Approximate values: calculated results with some random noise added.

At the approximate hybrid DFT (HSE06) level, the metastable trap depth E_c − E_t (+2/+1) for C on O's site next to Ti on Zr's site in monoclinic ZrO2 (P21/c) is 2.00 eV.
System: the Sb2S3 (100) [Pnma]/BN (110) [F-43m] heterojunction; functional: approximate r2SCAN+rVV10 with HSE06 band edges; hole barrier from Sb2S3 into BN: about 1.35 eV.
For a complex of silicon at the hafnium position and silicon at the hafnium position (Si_{Hf}–Si_{Hf}) in ferroelectric orthorhombic HfO2, we find the approximate hybrid DFT (HSE06) binding energy of the complex (neutral defects, > 0 is attractive) to be about 0.61 eV.
The approximate DFT (r2SCAN) prediction for the diffusion barrier in the (0 1 0) plane (upper limit) of Ar migration by the interstitial mechanism in HfO2 (Pca21, polar orthorhombic, charge 0) is about 2.67 eV.
